Values estimated by a neural network for known or invented materials (not first-principles results)

Task: estimate the ML-r²SCAN+U and HSE06 result for K2PbNiP6O12 (Fm-3, #202).
Answer: static k value 8

Q: What does ML-r²SCAN+U, with HSE06's ε∞ give for MoTaCa2O6 (P21/c, #14)?
A: The static k value is 21.

Task: estimate the ML-r2SCAN result for ZnSiAs2 (I-42d).
Answer: static k value 13

Task: estimate the ML-r²SCAN+U and HSE06 result for double perovskite TiCoPr2O6.
Answer: static k value 25

Q: What does ML-r²SCAN and r²SCAN+rVV10 give for CsTaS3 (I-42m)?
A: The static k value is 10.

Q: What does ML-r2SCAN give for As2B7P7 (R3m, #160)?
A: The static k value is 10.

Task: estimate the ML-r²SCAN0 result for NiSrOS (P4/nmm, #129).
Answer: static k value 12

Q: What does ML-PBE0 give for MgI2 (Fd-3m)?
A: The static k value is 8.

Q: What does ML-r2SCAN give for Na6Si2O7 (I4/mcm, #140)?
A: The static k value is 7.

Q: What does ML-r²SCAN and r²SCAN+rVV10 give for Tl2GeS3 (Cmc21)?
A: The static k value is 20.

Q: What does ML-r2SCAN give for Ba4Be2Al6O27B8 (P1, #1)?
A: The static k value is 7.

Q: What does ML-r2SCAN give for Nb2Mg2O7 (C2/m, #12)?
A: The static k value is 15.

Task: estimate the ML-r²SCANh result for Fe2PbO5 (Cmcm, #63).
Answer: static k value 18

Q: What does ML-r²SCAN and r²SCAN+rVV10 give for YSr2KBr8 (P2/m, #10)?
A: The static k value is 5.8.

Q: What does ML-r²SCAN+U, with HSE06's ε∞ give for V2Ca2CuO8 (P21/c, #14)?
A: The static k value is 11.

Q: What does ML-r²SCAN and r²SCAN+rVV10 give for Au2BaSiSe3O (P1, #1)?
A: The static k value is 12.

Task: estimate the ML-r2SCAN result for NiSnF4 (I4/mcm, #140).
Answer: static k value 31

Q: What does ML-r2SCAN give for GaLiSi2O6 (P21/c, #14)?
A: The static k value is 9.

Task: estimate the ML-r²SCAN+rVV10 and HSE06 result for UCuKSe3 (Cmcm, #63).
Answer: static k value 12

Task: estimate the ML-r2SCAN result for HfRu2Ge (Fm-3m, #225).
Answer: static k value 53

Task: estimate the ML-r²SCAN+U, with HSE06's ε∞ result for MgAs2O4 (P42/mbc).
Answer: static k value 7

Q: What does ML-r2SCAN give for AuCs2H (Cmcm, #63)?
A: The static k value is 11.

Q: What does ML-r²SCANh give for Be15RuO16 (I4mm)?
A: The static k value is 8.

Q: What does ML-r²SCAN and r²SCAN+rVV10 give for RhSe6Cl3 (R-3c)?
A: The static k value is 11.

Task: estimate the ML-r²SCAN and r²SCAN+rVV10 result for NiTl4Br4 (C2/c, #15).
Answer: static k value 18

Q: What does ML-r²SCAN and HSE06 give for Cd2Ru2O7 (Fd-3m)?
A: The static k value is 41.

Q: What does ML-HSE06 give for Al5Sc3Zn4O16 (R32, #155)?
A: The static k value is 12.

Task: estimate the ML-r²SCAN and r²SCAN+rVV10 result for C6H8AuN3 (C2/m, #12).
Answer: static k value 4.3

Q: What does ML-r2SCAN give for SnMgP2 (Pbam, #55)?
A: The static k value is 11.

Task: estimate the ML-r²SCAN and HSE06 result for Bi2YbO4F (P4/mmm, #123).
Answer: static k value 25

Task: estimate the ML-r²SCANh result for TiZnInGaO6 (I-4m2).
Answer: static k value 22

Q: What does ML-r2SCAN give for RuTiZrC2O9 (P-1, #2)?
A: The static k value is 18.